# Surrogate-model predictions (not first-principles results)

At the ML-r2SCAN+D3 level, glassy Se-Te-Si-Ge (36 at.% Te, 14 at.% Si and 11 at.% Ge, balance Se) (remark: a learned potential made the glass) shows a predicted band gap excluding tail states of 1.36 eV.
At the ML-DFT-HSE06 level, amorphous Sb17Ge20Se63 (remark: a learned potential made the glass) shows a predicted band gap excluding tail states of 2.19 eV.